Formula; Space group; System; Theory; Remark; (-1/0) level relative to the valence band maximum [eV]
LiNbF6; R-3; Nb on Li's site; ML-r2SCAN with HSE06 band edges; further charges may be stable; 6.85